Compound	System	Functional	Enthalpy of solution from the pure element [eV]
face-centered cubic zinc	Sr at infinite dilution	ML-r2SCAN	1.08